Formula; Symmetry; Method; Drude plasma frequency [eV]
YHf3Zn2Rh16; P4_2/mmc, tetragonal; ML-DFT-r2SCAN; 4.60
SmRh4Se; F-43m, cubic; ML-DFT-r2SCAN; 3.81
CuTe2; Cmce, orthorhombic; ML-r2SCAN+rVV10; 4.66
TiNbNi2Pt2Zn2; P-4m2, tetragonal; ML-DFT-r2SCAN; 3.35